As2S9 (P321), (0001) surface, from the bulk band edges / ML-HSE06 / E_vac − E_VBM: 6.30 eV
Nd3SiN4F (010) surface (Pnma), from the bulk band edges / ML-r2SCAN (remark: 4f levels left out) / E_vac − E_VBM: 2.78 eV